Properties predicted by machine learning:

[ML-HSE06] InNb₃O₉ (R-3m, No. 166): predicted band-gap energy = 4.5 eV
[ML-r2SCAN] ordered RbTa₀.₄Nb₀.₆O₂F₂ (Pc, No. 7) (remark: without LO-TO splitting): highest-frequency Γ mode without LO–TO splitting = 962 cm⁻¹
[ML-HSE06] Zr2N2S (P-3m1), (10-12) surface, from the bulk band edges: ionisation energy = 4.9 eV
[ML-HSE06] Cs2SnSb2 (Ibam), (130) surface, from the bulk band edges: ionisation energy = 2.8 eV
[ML-PBEsol] TiMnB₄ (Cmmm, No. 65), (131) facet: specific surface energy = 2.8 J/m²
[ML-HSE06 + spin-orbit coupling] InₓAl₁₋ₓP (x = 0.75)/In₀.₅Al₀.₃₁₂₅Ga₀.₁₈₇₅As heterojunction, pseudomorphic on In₀.₅₆₂₅Al₀.₄₃₇₅As(001) (remark: this method failed a lab check): valence band offset E_v(In₀.₇₅Al₀.₂₅P) − E_v(In₀.₅Al₀.₃₁₂₅Ga₀.₁₈₇₅As) = -0.3 eV
[ML-r2SCAN] La₂Ir₂In (C2/c, No. 15): predicted band-gap energy = 0.0 eV
[ML-r2SCAN+rVV10] K2AgVS4 (Fddd), (010) surface, from the bulk band edges: ionisation energy = 5.5 eV